Output of a DFT surrogate for possibly hypothetical materials (not first-principles results)

ML-r²SCAN run on SiO2/HfO2 (amorphous, oxide dipole layer with Ta/Tl = 75/25) (remark: a learned potential made the glass; this method failed a lab check; the HfO2 is largely crystalline) finished: threshold voltage shift = -0.452 V